Estimated by a model fitted to DFT

## baddeleyite (ZrO2), Fe at a Zr site beside C in place of one O atom
ML-predicted HSE06 results
binding energy of the complex formed via C_O(+5) + Fe_Zr(-1) → C_O–Fe_Zr(+4): 3.14 eV